Surrogate-model predictions

crystal  system  theory  binding energy of the pair in charge state -2 [eV]
sapphire (Al2O3)  boron at an aluminum site beside arsenic in place of one aluminum atom  estimated HSE06  0.91